Predictions of a model fitted to DFT for possibly hypothetical materials

Calculations on AlNbCo2 in P21/m, No. 11 with ML-DFT (r2SCAN) yield a ρλ product along the least favorable axis of 43.1 ×10⁻¹⁶ Ω m².
With ML-r2SCAN+rVV10, we obtain for a Bi4Se3(0001) [R-3m]/Ni2In3(01-11) [P-3m1] stack a ΔΦ (Bi4Se3 relative to Ni2In3) of 0.25 eV.